Surrogate-model predictions

- α-quartz germanium(IV) oxide, interstitial boron (B_i) diffusion, +1 charge state: ML-HSE06 migration barrier 1.76 eV
- zinc-blende gallium monoarsenide (space group No. 216), chlorine–vacancy defect pair (Cl_As–Va_Ga): ML-estimated HSE06 binding energy (positive if they attract) (Cl_As(+2) + v_Ga(-3) → Cl_As–v_Ga(-1)) 2.7 eV
- wurtzite GaN (space group P63mc), Hf on Ga's site next to interstitial Ni: ML-estimated HSE06 binding energy (positive if they attract) (between neutral defects) 0.15 eV
- monoclinic ZrO2 (space group P21/c), Mg on Zr's site next to Mn on Zr's site: ML-predicted HSE06 (remark: shallow levels aren't counted) transition level above valence band (0/-2) 1.55 eV
- 2H-tungsten(IV) selenide, aluminum–oxygen defect pair (Al_W–O_i): estimated HSE06 (remark: shallow levels aren't counted) transition level above valence band (0/-1) 0.32 eV
- 3C-carborundum, vacancy-assisted diffusion of substitutional sulfur on carbon sites, +2 charge state: ML-estimated r²SCAN migration barrier 5.05 eV
- m-hafnium(IV) oxide, arsenic–scandium defect pair (As_Hf–Sc_Hf): estimated HSE06 binding energy (positive if they attract) (As_Hf(-1) + Sc_Hf(-1) → As_Hf–Sc_Hf(-2)) -0.05 eV
- theta-aluminum(III) oxide, iron–hydrogen defect pair (Fe_Al–H_i): ML-HSE06 binding energy (positive if they attract) (Fe_Al(-1) + H_i(-1) → Fe_Al–H_i(-2)) -0.14 eV
- diamond cubic Si (space group Fd-3m), interstitial N next to interstitial Si: ML-estimated HSE06 (remark: shallow levels aren't counted) transition level above valence band (+1/-1) 1.09 eV
- zinc-blende cadmium(II) telluride, vacancy-assisted diffusion of substitutional germanium on cadmium sites, neutral: ML-predicted r²SCAN migration barrier 1.73 eV
- bixbyite diindium trioxide, scandium–tellurium defect pair (Sc_In–Te_O): estimated HSE06 binding energy (positive if they attract) (between neutral defects) 0.21 eV
- β-gallium sesquioxide (space group No. 12), silver–iron defect pair (Ag_Ga–Fe_Ga): surrogate HSE06 binding energy (positive if they attract) (Fermi level at the conduction band's bottom) -0.31 eV